triclinic Sc$_2$InMo$_3$Ir$_3$O$_{18}$ (P-1, triclinic)
functional: ML-HSE06
high-frequency dielectric constant ε$_∞$: 6.6

Rb3Al2Te3Au3Se6 (P4/mbm)
functional: ML-HSE06
high-frequency dielectric constant ε$_∞$: 6.2

orthorhombic Lu$_2$HfO$_5$ (Cmcm, orthorhombic)
functional: ML-r2SCAN0
high-frequency dielectric constant ε$_∞$: 3.2

monoclinic Li$_6$CaHfGe$_2$O$_{13}$ (P2$_1$, monoclinic)
functional: ML-HSE06
high-frequency dielectric constant ε$_∞$: 2.8

orthorhombic Cu$_2$As$_2$O$_7$ (Fdd2, orthorhombic)
functional: ML-r2SCAN+U and HSE06
high-frequency dielectric constant ε$_∞$: 3.4

monoclinic Li$_4$ZnTeO$_6$ (P2$_1$/m, monoclinic)
functional: ML-HSE06, on the structure from r2SCAN
high-frequency dielectric constant (HSE06): 3.2

monoclinic SrSnN$_3$ (C2/m, monoclinic)
functional: ML-HSE06
high-frequency dielectric constant ε$_∞$: 6.0

rhombohedral Ni$_3$MoO$_6$ (R3, rhombohedral)
functional: ML-HSE06
high-frequency dielectric constant ε$_∞$: 5.8

monoclinic Ru$_2$Ir$_3$Sb$_5$Te$_5$ (Pc, monoclinic)
functional: ML-r2SCAN
r2SCAN electronic dielectric constant: 18

CaYCuS3 (Cmcm)
functional: ML-r2SCAN and r2SCAN+rVV10
high-frequency dielectric constant ε$_∞$: 6.2

cubic CuCo$_4$GaSe$_8$ (F-43m, cubic)
functional: ML-r2SCAN and r2SCAN+rVV10
high-frequency dielectric constant ε$_∞$: 16

MgAs2O5 (P-1)
functional: ML-r2SCAN
high-frequency dielectric constant ε$_∞$: 3.3

tetragonal ScCrSeO$_6$ (P4$_2$nm, tetragonal)
functional: ML-HSE06
high-frequency dielectric constant ε$_∞$: 4.6

orthorhombic Ba$_2$YGaTe$_5$ (Cmc2$_1$, orthorhombic)
functional: ML-r2SCAN
r2SCAN electronic dielectric constant: 7.6

Ba8CaHgTe10 (Fdd2)
functional: ML-r2SCAN and r2SCAN+rVV10
high-frequency dielectric constant ε$_∞$: 6.0

orthorhombic TlCdHfF$_7$ (Cmcm, orthorhombic)
functional: ML-r2SCAN
r2SCAN electronic dielectric constant: 2.6

tetragonal LaYCu$_2$O$_2$S$_2$ (P4mm, tetragonal)
functional: ML-r2SCAN
high-frequency dielectric constant ε$_∞$: 6.7

trigonal KVIrF$_6$ (P312, trigonal)
functional: ML-HSE06
high-frequency dielectric constant ε$_∞$: 2.2

tetragonal Be$_5$Zn$_{35}$Te$_{32}$Se$_7$O (I-4, tetragonal)
functional: ML-r2SCAN
r2SCAN electronic dielectric constant: 7.5

MgSn(SbO4)2 (C2/m)
functional: ML-r2SCAN
r2SCAN electronic dielectric constant: 3.9

orthorhombic Pa$_8$V$_3$FeO$_{24}$ (Pnma, orthorhombic)
functional: ML-r2SCAN+U and HSE06
high-frequency dielectric constant ε$_∞$: 5.5

CoSb2Se2O4F12 (P-1)
functional: ML-r2SCAN+U+rVV10 and HSE06
high-frequency dielectric constant ε$_∞$: 2.3

SnGe4Se5 (R3m)
functional: ML-r2SCAN
high-frequency dielectric constant ε$_∞$: 23

ZnPdTeSe6 (Pnc2)
functional: ML-r2SCAN
r2SCAN electronic dielectric constant: 15

triclinic Cs$_8$TaMo$_3$O$_{16}$ (P-1, triclinic)
functional: ML-r2SCAN
r2SCAN electronic dielectric constant: 3.0

NiCl2 (R-3m)
functional: ML-r2SCAN+U+rVV10 and HSE06
high-frequency dielectric constant ε$_∞$: 3.6

tetragonal InCrO$_3$ (I4$_1$md, tetragonal)
functional: ML-r2SCAN
r2SCAN electronic dielectric constant: 5.0

WHf2O6 (Cm)
functional: ML-HSE06
high-frequency dielectric constant ε$_∞$: 5.1

Bi9ICl2O12 (C2/m)
functional: ML-HSE06
high-frequency dielectric constant ε$_∞$: 5.4

tetragonal Ba$_2$Sr$_2$Zr$_3$O$_8$Se$_2$ (I4/mmm, tetragonal)
functional: ML-r2SCAN
high-frequency dielectric constant ε$_∞$: 4.8

monoclinic C$_6$H$_8$BrN$_3$O$_2$ (P2$_1$/c, monoclinic)
functional: ML-HSE06
high-frequency dielectric constant ε$_∞$: 2.9

trigonal LiCuMgSe$_2$ (P3m1, trigonal)
functional: ML-r2SCAN
r2SCAN electronic dielectric constant: 6.7